Machine-learning estimates, not calculations

ML-predicted HSE06 predicts that zinc replacing a gallium atom paired with a sodium atom at an interstitial site in zinc-blende GaP has a binding energy for E_F pinned at the valence band's top of 0.5 eV.

ML-estimated r2SCAN predicts that mobile interstitial Cu with charge 0 in BN (space group F-43m) (zinc-blende) has an activation energy for migration of 0.59 eV.

estimated HSE06 gives a nearest-neighbor pair of a Si atom occupying an Al site and substitutional In on the Al sublattice in wurtzite AlN (remark: shallow levels aren't counted) a ε(+1/-1) above the valence band maximum of 5.34 eV.

ML-estimated HSE06 gives Hf(i), q = +4 in garnet Y3Al5O12 an activation energy for migration of 1.71 eV.

ML-estimated r2SCAN predicts that substitutional I on the O sublattice diffusing with a O vacancy, q = +3 in HfSiO4 (zircon-type) has a migration barrier of 3.47 eV.

ML-predicted HSE06 gives a nearest-neighbor pair of P at a Zn site and Ge at a Zn site in zincite (ZnO) (remark: shallow levels aren't counted) a E(+2/+1) − E_VBM of 1.99 eV.

estimated HSE06 predicts that an extra, interstitial H atom beside C in place of one O atom in MgO (space group Fm-3m) has a binding energy of the neutral pair of 4.64 eV.

ML-HSE06 predicts that substitutional B on the C sublattice next to substitutional Te on the C sublattice in 4H-SiC has a binding energy of the +1 complex of 1.1 eV.

ML-HSE06 gives the Se_O-V_O pair in α-Al2O3 a binding energy (positive if they attract) (Se_O(0) + v_O(+1) → Se_O–v_O(+1)) of 0.87 eV.

ML-HSE06 predicts that the 1NN complex of the Na interstitial with Mn occupying one Zn site in InGaZnO4 (space group P2/m) (an ordered alloy) (remark: shallow levels aren't counted) has a transition level above valence band (+2/+1) of 0.83 eV.

estimated HSE06 gives Fe(i) carrying total charge +3 in rhombohedral LiTaO3 an energy barrier for diffusion (excluding formation) of 1.8 eV.

ML-HSE06 gives a Zn atom occupying a Si site paired with an extra, interstitial Cu atom in α-quartz SiO2 (space group P3221) (remark: shallow levels aren't counted) a -1/-3 level relative to the VBM of 7.46 eV.

estimated HSE06 gives the 1NN complex of substitutional Te on the Se site with Cl occupying one Se site in zinc-blende ZnSe a binding energy in the neutral charge state of 0.11 eV.

surrogate HSE06 predicts that a nearest-neighbor pair of substitutional La on the W sublattice and F replacing a S atom in 2H-WS2 (space group P63/mmc) has an energy gain upon F_S(0) + La_W(-1) → F_S–La_W(-1) of 1.86 eV.

ML-estimated HSE06 predicts that the Ta_Hf substitutional defect in the first coordination shell of substitutional Cd on the Hf site in monoclinic HfO2 (remark: shallow levels aren't counted) has a -1/-2 charge-state transition energy above the VBM of 5.03 eV.

ML-HSE06 predicts that Zr occupying one Si site and As at a site normally held by Ge on neighbouring sites in zinc-blende SiGe (space group F-43m) (an ordered alloy) has a stabilization energy of the pair in As_Ge(+1) + Zr_Si(0) → As_Ge–Zr_Si(+1) of 0.36 eV.

estimated HSE06 predicts that a complex of one F atom in an interstitial position and the Li-on-In substitution at nearest-neighbour separation in bixbyite In2O3 has a binding energy of the complex formed via Li_In(-1) + F_i(-1) → Li_In–F_i(-2) of 0.4 eV.

ML-estimated HSE06 gives a nearest-neighbor pair of S replacing a N atom and Re substituting for Si in β-Si3N4 an equilibrium binding energy at the conduction band's bottom of 0.41 eV.

estimated HSE06 predicts that a complex of substitutional palladium on the silicon sublattice and tellurium in place of one silicon atom in diamond cubic Si (space group Fd-3m) has a binding energy (positive if they attract) (between neutral defects) of 1.65 eV.

ML-predicted HSE06 gives C substituting for Sn paired with Ti on the Sn site in romarchite (SnO) (remark: shallow levels aren't counted) a +2/0 charge-state transition energy above the VBM of 0.23 eV.

ML-predicted HSE06 gives the C_O-C_Ti complex in anatase TiO2 an energy gain upon C_O(+1) + C_Ti(0) → C_O–C_Ti(+1) of 2.63 eV.

surrogate HSE06 predicts that a Ca_Zr substitution paired with Y on the Zr site in HfZrO4 (space group Pc) (an ordered alloy) has a binding energy (positive if they attract) (Ca_Zr(0) + Y_Zr(+1) → Ca_Zr–Y_Zr(+1)) of 0.78 eV.

ML-estimated HSE06 gives calcium on the germanium site paired with sodium at a germanium site in alpha-quartz GeO2 (space group P3121) a pair binding energy for a Fermi level at mid-gap of 2.19 eV.

ML-HSE06 predicts that Zr substituting for Ga and a vacancy left by a missing As atom side by side in zinc-blende GaAs has a binding energy (attraction positive) for Zr_Ga(+1) + v_As(+1) → Zr_Ga–v_As(+2) of 0.19 eV.